ML-r2SCAN + spin-orbit coupling gives Zn₂AsVO₇ (Cm, monoclinic) a CB spin splitting of 0 meV.

ML-r2SCAN + spin-orbit coupling gives LaCdAsSe (Pmmn, orthorhombic) a CB spin splitting of 0 meV.

ML-r2SCAN + spin-orbit coupling gives Cl (Cmce) a CB spin splitting of 0 meV.

ML-r2SCAN + spin-orbit coupling gives TlLaF₄ (P4/mmm, tetragonal) a CB spin splitting of 0 meV.

ML-r2SCAN + spin-orbit coupling gives C₂H₁₀SGe (P2₁/c, monoclinic) a CB spin splitting of 0 meV.

ML-r2SCAN + spin-orbit coupling gives Ba₅BeTe₆ (C2/m, monoclinic) a CB spin splitting of 0 meV.

ML-r2SCAN + spin-orbit coupling predicts that Ca2WO6 (P321) has a CB spin splitting of 15 meV.

ML-r2SCAN + spin-orbit coupling predicts that C₂H₆NaO₃AsSe (P2₁/c, monoclinic) has a CB spin splitting of 0 meV.

ML-r2SCAN + spin-orbit coupling predicts that SrSb₂S₄ (Fdd2, orthorhombic) has a CB spin splitting of 54 meV.

ML-r2SCAN + spin-orbit coupling predicts that HgIn2S4 (P-42m) has a CB spin splitting of 0 meV.

ML-r2SCAN + spin-orbit coupling predicts that KZnPuTe₃ (Cmcm, orthorhombic) has a CB spin splitting of 0 meV.

ML-r2SCAN + spin-orbit coupling gives C₂H₁₈CdN₂O₁₂Se₂ (P2₁, monoclinic) a CB spin splitting of 0 meV.

ML-r2SCAN + spin-orbit coupling predicts that Cs₂CdGe₂S₆ (P2₁2₁2₁, orthorhombic) has a CB spin splitting of 0 meV.

ML-r2SCAN + spin-orbit coupling predicts that LiBaGaS₃ (Pnma, orthorhombic) has a CB spin splitting of 0 meV.

ML-r2SCAN + spin-orbit coupling gives C₁₀F₂₀Cl₃NbO₂ (P1̄, triclinic) a CB spin splitting of 0 meV.

ML-r2SCAN + spin-orbit coupling predicts that Rb₃SrAlHgH₁₀ (F4̄3m, cubic) has a CB spin splitting of 0 meV.

ML-r2SCAN + spin-orbit coupling gives SrSiS₃ (R3c, rhombohedral) a CB spin splitting of 2 meV.

ML-r2SCAN + spin-orbit coupling gives C4H7Al3FN2O12As3 (P-1) a CB spin splitting of 0 meV.

ML-r2SCAN + spin-orbit coupling gives Ac3O3(BO3) (Cmc21) a CB spin splitting of 0 meV.

ML-r2SCAN + spin-orbit coupling gives GdTaO₄ (Cmc2₁, orthorhombic) a CB spin splitting of 18 meV.

ML-r2SCAN + spin-orbit coupling predicts that TeO₂F₂ (Cc, monoclinic) has a CB spin splitting of 1 meV.

ML-r2SCAN + spin-orbit coupling gives Rb₂TiSeS₂ (Cmcm, orthorhombic) a CB spin splitting of 0 meV.

ML-r2SCAN + spin-orbit coupling predicts that LiCaGaAsS (R-3m) has a CB spin splitting of 0 meV.

ML-r2SCAN + spin-orbit coupling predicts that AuPF₆ (Fm3̄m, cubic) has a CB spin splitting of 0 meV.

ML-r2SCAN + spin-orbit coupling gives ErAg₂ScO₄ (Ia3̄, cubic) a CB spin splitting of 0 meV.

ML-r2SCAN + spin-orbit coupling gives RbAcSeO (R3m, rhombohedral) a CB spin splitting of 0 meV.

ML-r2SCAN + spin-orbit coupling gives Ba₂YLi₅O₆ (C2/m, monoclinic) a CB spin splitting of 0 meV.

ML-r2SCAN + spin-orbit coupling predicts that Li₂ThS₃ (Pm, monoclinic) has a CB spin splitting of 0 meV.

ML-r2SCAN + spin-orbit coupling predicts that Pb₂CrO₄(TeO₃) (P2₁/c, monoclinic) has a CB spin splitting of 0 meV.

ML-r2SCAN + spin-orbit coupling predicts that Ba₃Sr₂CaO₆ (C2/m, monoclinic) has a CB spin splitting of 0 meV.

ML-r2SCAN + spin-orbit coupling predicts that C₁₀H₈Br₂HgN₂O₂ (C2/c, monoclinic) has a CB spin splitting of 0 meV.

ML-r2SCAN + spin-orbit coupling predicts that NbTe₂Cl₂ (P1̄, triclinic) has a CB spin splitting of 0 meV.